the cubic SrF2 (111)/cubic Mg2Sn (111) interface was studied in ML-r²SCAN+rVV10 with HSE06 band edges, where its band offset CBM(SrF2) − CBM(Mg2Sn) equals 1.64 eV.
the hexagonal PbI2 (0001) [4H polytype]/tetragonal Cu2ZnGeSe4 (001) interface was studied in ML-r²SCAN+rVV10 with HSE06 band edges, where its band offset CBM(PbI2) − CBM(Cu2ZnGeSe4) equals -0.36 eV.
the cubic KCl (100)/orthorhombic Ta3N5 (110) interface was studied in ML-r²SCAN+rVV10 with HSE06 band edges, where its band offset CBM(KCl) − CBM(Ta3N5) equals 1.96 eV.
Within ML-r²SCAN+rVV10 with HSE06 band edges, the cubic CaO (100)/monoclinic Lu2Si2O7 (110) interface is found to have a band offset CBM(CaO) − CBM(Lu2Si2O7) of -0.11 eV.
the monoclinic SnNb2O6 (100)/trigonal La2O3 (0001) interface was studied in ML-r²SCAN+rVV10 with HSE06 band edges, where its band offset CBM(SnNb2O6) − CBM(La2O3) equals -1.66 eV.
the tetragonal MgF2 (110)/tetragonal ZnF2 (100) interface was studied in ML-r²SCAN+rVV10 with HSE06 band edges, where its band offset CBM(MgF2) − CBM(ZnF2) equals 2.67 eV.
the tetragonal ZrO2 (101)/trigonal HfSe2 (0001) interface was studied in ML-r²SCAN+rVV10 with HSE06 band edges, where its band offset CBM(ZrO2) − CBM(HfSe2) equals 2.74 eV.
Fd-3m Ge(111) on R-3m RbHoSe2(0001) was studied in ML-r²SCAN+rVV10 with HSE06 band edges (remark: 4f levels left out), where its band offset CBM(Ge) − CBM(RbHoSe2) equals -1.80 eV.
Within ML-r²SCAN+rVV10 with HSE06 band edges, the trigonal BaMg2Bi2 (10-11)/trigonal ZrS2 (0001) interface is found to have a band offset CBM(BaMg2Bi2) − CBM(ZrS2) of 0.73 eV.
Within ML-r²SCAN+rVV10 with HSE06 band edges, Pmmn CrSBr(001) on Pmc21 AlInN2(010) [wurtzite (10-10)], fit 2 is found to have a band offset CBM(CrSBr) − CBM(AlInN2) of -1.42 eV.
the trigonal Se (10-10)/cubic Cs2ZrCl6 (100) interface was studied in ML-r²SCAN+rVV10 with HSE06 band edges, where its band offset CBM(Se) − CBM(Cs2ZrCl6) equals -1.57 eV.
the cubic CdTe (110)/tetragonal Ba2ZrO4 (001) interface, coincidence cell 2 was studied in ML-r²SCAN+rVV10 with HSE06 band edges, where its band offset CBM(CdTe) − CBM(Ba2ZrO4) equals -2.14 eV.
Within ML-r²SCAN+rVV10 with HSE06 band edges, R-3c Al2O3(0001) on R-3m Ba2PCl(10-14) is found to have a band offset CBM(Al2O3) − CBM(Ba2PCl) of 2.49 eV.
Within ML-r²SCAN+rVV10 with HSE06 band edges, Fm-3m KI(110) on F-43m BAs(110) is found to have a band offset CBM(KI) − CBM(BAs) of 1.09 eV.
Within ML-r²SCAN+rVV10 with HSE06 band edges, the orthorhombic Al4CO4 (110)/tetragonal HfO2 (101) interface is found to have a band offset CBM(Al4CO4) − CBM(HfO2) of 0.12 eV.
Within ML-r²SCAN+rVV10 with HSE06 band edges, the cubic C (100)/tetragonal AgTcO4 (001) interface is found to have a band offset CBM(C) − CBM(AgTcO4) of 3.80 eV.
Within ML-r²SCAN+rVV10 with HSE06 band edges, the rhombohedral TeO3 (01-12)/tetragonal Bi2O2Se (103) interface, coincidence cell 3 is found to have a band offset CBM(TeO3) − CBM(Bi2O2Se) of -0.39 eV.
the tetragonal InGaP2 (100) [zincblende (110)]/orthorhombic Sr3GeO (100) interface was studied in ML-r²SCAN+rVV10 with HSE06 band edges, where its band offset CBM(InGaP2) − CBM(Sr3GeO) equals 0.21 eV.
Within ML-r²SCAN+rVV10 with HSE06 band edges, the cubic BaO (100)/tetragonal Ag2ZnSnS4 (001) interface is found to have a band offset CBM(BaO) − CBM(Ag2ZnSnS4) of 1.59 eV.
Within ML-r²SCAN+rVV10 with HSE06 band edges, the cubic Mg3NF3 (100)/cubic BaSnO3 (100) interface is found to have a band offset CBM(Mg3NF3) − CBM(BaSnO3) of 3.49 eV.
Within ML-r²SCAN+rVV10 with HSE06 band edges, the orthorhombic Ag2BaSnSe4 (001)/cubic ScPdSb (100) interface is found to have a band offset CBM(Ag2BaSnSe4) − CBM(ScPdSb) of -0.04 eV.
the tetragonal CuGaSe2 (110)/orthorhombic SrCaGe (100) interface was studied in ML-r²SCAN+rVV10 with HSE06 band edges, where its band offset CBM(CuGaSe2) − CBM(SrCaGe) equals -0.32 eV.
Within ML-r²SCAN+rVV10 with HSE06 band edges, the tetragonal Sr4P2O (001)/cubic SrSe (100) interface is found to have a band offset CBM(Sr4P2O) − CBM(SrSe) of 0.02 eV.
Within ML-r²SCAN+rVV10 with HSE06 band edges, the tetragonal CuGaTe2 (110)/cubic GaN (100) interface, coincidence cell 2 is found to have a band offset CBM(CuGaTe2) − CBM(GaN) of -0.11 eV.